# Surrogate-model predictions for materials that may not exist (not simulated directly)

ML-r2SCAN meta-GGA predicts that FeNi9Sb2 (space group P4/mmm) has a plasma frequency of 2.62 eV.